| crystal | functional | remark | E-modulus [GPa] |
|---|---|---|---|
| glassy Si₃₄S₆₆ (at.%) | ML-r²SCAN+rVV10 | a learned potential made the glass | 12.9 |
| amorphous Hf73Zr27 oxynitride with 33% N | ML-r²SCAN+rVV10 | a learned potential made the glass | 159 |
| amorphous Ge20Sn80 | ML-r²SCAN+rVV10 | a learned potential made the glass | 49.4 |
| glassy (Al₂O₃)₀.₄₃₆(Y₂O₃)₀.₂₇₄(SiO₂)₀.₂₉₁ | ML-r²SCAN+rVV10 | a learned potential made the glass | 115 |